# Output of a DFT surrogate for known or invented materials

| Formula | Theory | Remark | Effective metal work function [eV] |
|---|---|---|---|
| ZrO2–ZrTi interface, with 2 interfacial O atoms per nm² | ML-r2SCAN | a learned potential made the glass; this method failed a lab check | 3.61 |
| ZrO2–CdZr interface, with 2 interfacial O atoms per nm² | ML-r2SCAN | a learned potential made the glass; this method failed a lab check | 3.62 |
| Al2O3–crystalline Ru3IrN4 interface | ML-r2SCAN | a learned potential made the glass; this method failed a lab check | 4.55 |
| crystalline W3VN4 on amorphous Al2O3 | ML-r2SCAN | a learned potential made the glass; this method failed a lab check | 5.13 |
| HfO2–crystalline Ta3Be interface, with 2 interfacial O atoms per nm² | ML-r2SCAN | a learned potential made the glass; this method failed a lab check | 3.77 |
| Ta3Cu on amorphous HfSiO4 | ML-r2SCAN | a learned potential made the glass; this method failed a lab check | 4.16 |
| Al2O3–HfPb interface | ML-r2SCAN | a learned potential made the glass; this method failed a lab check | 4.09 |
| Al2O3–VCa interface | ML-r2SCAN | a learned potential made the glass; this method failed a lab check | 3.27 |